Surrogate-model predictions

We ran ML-r²SCAN+rVV10 on Fm-3m Rh2P(110) on I-42d AgGaSe2(101) (remark: this method failed a lab check: work of separation) and found that its work of separation is 1.27 J/m².
We ran ML-r²SCAN+rVV10 on Ti(0001) bonded to VB(101) (CrB structure) (remark: this method has passed no lab check, and failed one on pairs that react) and found that its work of separation is 4.92 J/m².